Predictions of a model fitted to DFT for known or invented materials (not simulated directly)

At the ML-r2SCAN meta-GGA level, CuPtPSe2 (C2/m) shows an incompressibility of 88 GPa.
At the ML-HSE06 with spin–orbit coupling level, the In0.9375Ga0.0625As–In0.625Al0.375As0.8125Sb0.1875 heterointerface (substrate: InP(001)) (remark: this method failed a lab check) shows a barrier height for electrons going from In0.9375Ga0.0625As to In0.625Al0.375As0.8125Sb0.1875 of 0.54 eV.
According to an ML model of the study of adsorption in HSE06+D4 (starting from r2SCAN's structures), the (105) surface of YZn2Al2 (I4/mmm) has an energy change on sulfur adsorption using the HSE06 hybrid functional with Grimme's D4 dispersion of -2.55 eV.
At the ML-HSE06 with spin–orbit coupling level, the GaAs0.6875Sb0.3125–In0.0625Al0.9375As0.5Sb0.5 heterointerface (substrate: GaAs(110)) (remark: this method failed a lab check) shows a barrier height for electrons going from GaAs0.6875Sb0.3125 to In0.0625Al0.9375As0.5Sb0.5 of -0.19 eV.
According to ML-r2SCAN+rVV10 with HSE06 band edges, a TaC(100) contact to ML MoSe2 (remark: this method failed a lab check) has a Schottky barrier to the conduction band of 0.30 eV.
At the ML-r2SCAN meta-GGA level, ordered Ta0.5Nb0.5Mo (Fm-3m) shows a heat of formation of -0.16 eV per atom.
According to ML-r2SCAN meta-GGA, LaTa2Ge2 (I4/mmm) has a room-temperature resistivity of 25.8 μΩ-cm.
According to ML-r2SCAN meta-GGA, the (001) face of Hf4InAs2 (Cmcm) has a specific surface energy of 1.52 J/m².
At the ML-DFT (PBEsol) level, Tl3Ca2USe6 (C2/m) shows an estimated band gap Eg of 0.72 eV.
At the ML-r2SCAN meta-GGA level, the (110) face of ZnRuTaO6 (P4_2nm) shows an IP of 6.87 eV.
At the ML-HSE06 hybrid DFT level, Er on the Pd site in PdSe2O5 (C2/c) (remark: further charges may be stable; 4f levels left out) shows a (0/+) defect level above the top of the valence band of 1.96 eV.
At the ML-r2SCAN+rVV10 with HSE06 band edges level, F-43m CdS(100) on Fm-3m BaO(100) shows a barrier height for holes going from CdS to BaO of -0.19 eV.
According to ML-r2SCAN meta-GGA, MnNiCu2 (I4/mmm) has a plasma frequency ωp of 6.13 eV.
According to ML-r2SCAN+rVV10, a 1T-TaS2 contact to ML BiOCl has a Wad (unrelaxed) of 0.23 J/m².
At the ML-r2SCAN meta-GGA level, GaPd6Hf5 (Cmmm) shows a heat of formation of -0.66 eV per atom.
According to ML-r2SCAN meta-GGA, the largely disordered Tl3Nb–HfO2 interface, interfacial oxygen 4.5 nm⁻² (remark: a learned potential made the glass) has a W_sep (unrelaxed) of 2.38 J/m².
According to ML-r2SCAN meta-GGA, a dilute Rh solute in Hf (P6/mmm) has a solution energy referenced to the solute's elemental chemical potential of -0.27 eV.
According to ML-r2SCAN meta-GGA, the (110) face of Ag2BeSiSe4 (I-4) has an IP of 5.91 eV.
According to ML-r2SCAN meta-GGA, IrHg2In4Sn2 (P2/m) has an incompressibility of 59 GPa.
According to ML-HSE06 hybrid DFT, Cs3MgAl2AgSe6 (R-3c) has an estimated band gap Eg of 3.14 eV.
According to ML-r2SCAN+rVV10, the (111) surface of Ba2Cd2As3 (C2/m) has a specific surface energy of 0.66 J/m².
At the ML-r2SCAN+rVV10 with HSE06 band edges level, Sr vacancy in Sr3ThSe7 (Imm2) (in the growth that favours it most) (remark: further charges may be stable) shows an energy of defect formation with the Fermi level at the gap centre of 1.28 eV.
At the ML-r2SCAN meta-GGA level, CaBeZn2Si4P8 (R3m) shows an electron band mass of 0.33 m0.
At the ML-r2SCAN meta-GGA level, the largely disordered Al3Ti–SiO2 interface (remark: a learned potential made the glass) shows a W_sep (unrelaxed) of 1.08 J/m².